Task: estimate the ML-r²SCAN+rVV10 result for the Bi(01-12)–1L-BiOBr interface.
Answer: unrelaxed work of separation 0.25 J/m²

Task: estimate the ML-r²SCAN with HSE06 band edges result for the TaRh<sub>3</sub>/ZnTe(110) contact (remark: this method failed a lab check).
Answer: electron barrier 1.09 eV

Q: What does ML-r²SCAN+rVV10 give for amorphous Si<sub>0.42</sub>Al<sub>0.3</sub>Zr<sub>0.28</sub>O<sub>1.06</sub>N<sub>0.52</sub> (remark: a learned potential made the glass)?
A: The Young's modulus is 141 GPa.

Q: What does ML-r²SCAN give for the (111) surface of TaRu3 (Pm-3m)?
A: The adsorption energy of H2O by r2SCAN is -0.78 eV.

Task: estimate the ML-r²SCAN result for triclinic Li<sub>3</sub>Nb<sub>4</sub>CuO<sub>16</sub> (P1).
Answer: shear modulus 50 GPa

Task: estimate the ML-HSE result for a Zr<sub>Hf</sub> center in monoclinic Hf<sub>3</sub>Zr<sub>3</sub>O<sub>10</sub>Se<sub>2</sub> (P2<sub>1</sub>/c) (remark: further charges may be stable).
Answer: transition level above valence band (+1/0) 0.01 eV

Task: estimate the ML-r²SCAN result for an amorphous SiO<sub>2</sub>/HfO<sub>2</sub> gate stack with 75% Be–25% Ce oxide dipole layer (remark: a learned potential made the glass; this method failed a lab check; the HfO2 is largely crystalline).
Answer: threshold shift -0.150 V

Task: estimate the ML-HSE result for amorphous Ge<sub>33</sub>Sb<sub>7</sub>Se<sub>60</sub> (at.%) (remark: a learned potential made the glass).
Answer: predicted gap without tail states 2.06 eV

Q: What does an ML model of a dielectric-dependent hybrid with spin–orbit coupling give for PbHf0.25Sn0.75O3/NaSbO3 on LaAl0.25Sc0.75O3(001) (remark: this method failed a lab check)?
A: The hole barrier from the first layer into the second is 1.21 eV.

Q: What does ML-r²SCAN+U give for triclinic K<sub>3</sub>Mn<sub>2</sub>MoN<sub>3</sub>O<sub>14</sub> (P1)?
A: The hole mass is 17.0 m_e.

Task: estimate the ML-r²SCAN with HSE06 band edges result for a C<sub>O</sub> center in monoclinic Bi<sub>6</sub>HfO<sub>8</sub>(PO<sub>4</sub>)<sub>2</sub> (C2) (in the growth that favours it most) (remark: further charges may be stable).
Answer: formation energy with Fermi level in mid gap 4.59 eV

Q: What does ML-r²SCAN, quasi-harmonic to first order give for rhombohedral CaNi<sub>6</sub>Ge<sub>4</sub> (R-3m)?
A: The mean linear thermal expansion at 300 K by r2SCAN is 16.5 10⁻⁶/K.

Task: estimate the ML-r²SCAN result for tetragonal InTeSeO<sub>5</sub>F (I4mm).
Answer: predicted band gap 3.62 eV

Q: What does ML-r²SCAN give for amorphous Al<sub>0.65</sub>Si<sub>0.29</sub>Sr<sub>0.06</sub>O<sub>1.34</sub>N<sub>0.18</sub> (remark: a learned potential made the glass)?
A: The predicted gap with tail states is 3.62 eV.

Task: estimate the ML-HSE result for the (010) surface of K2BeS2 (Ibam) (from the bulk band edges).
Answer: ionization potential 4.00 eV

Task: estimate the ML-r²SCAN+rVV10 result for orthorhombic Sr<sub>3</sub>PbTe<sub>4</sub>(102) (Pmmm).
Answer: ionization potential 4.68 eV

Task: estimate the ML-r²SCAN result for Yb9Sc6CoAs6Se8 (P-3m1).
Answer: bulk modulus 70 GPa

Task: estimate the ML-r²SCAN+rVV10 result for tetragonal Mg<sub>14</sub>SiSe<sub>16</sub> (I4/mmm).
Answer: predicted band gap 0.98 eV

Task: estimate the ML-r²SCAN+rVV10 result for cubic ScS(100) deposited on rhombohedral Sb<sub>2</sub>Te<sub>2</sub>Se(0001) (remark: this method failed a lab check).
Answer: work of separation 0.56 J/m²

Task: estimate the ML-r²SCAN+rVV10 result for orthorhombic Ac<sub>3</sub>In<sub>11</sub>(011) (Immm).
Answer: surface energy 0.78 J/m²

Q: What does ML-r²SCAN with HSE06's shift give for amorphous Ge<sub>28</sub>Se<sub>49</sub>S<sub>23</sub> (at.%) (remark: a learned potential made the glass; this method failed a lab check)?
A: The predicted Tauc gap is 1.86 eV.

Q: What does ML-HSE06 with spin–orbit coupling give for In0.125Al0.625Ga0.25As/GaSb on GaSb(001) (remark: this method failed a lab check)?
A: The hole barrier from the first layer into the second is -0.63 eV.

Q: What does ML-r²SCAN+rVV10 give for tetragonal AgAlTe<sub>2</sub> (I-42d) (remark: without LO-TO splitting)?
A: The highest zone-center phonon frequency is 318 cm⁻¹.

Q: What does an ML model of the study of adsorption in HSE06+D4 (starting from r²SCAN's structures) give for the (101) surface of Al5In15Si4P16 (I4)?
A: The adsorption energy of CO by HSE06+D4 is -0.89 eV.